Surrogate-model predictions

compound  system  method  association energy (positive means attraction) for As_O (q = -1) + Re_Hf (q = 0) → (As_O-Re_Hf) (q = -1) [eV]
m-hafnium(IV) oxide  Re–As defect pair (Re_Hf–As_O)  ML-predicted HSE  0.97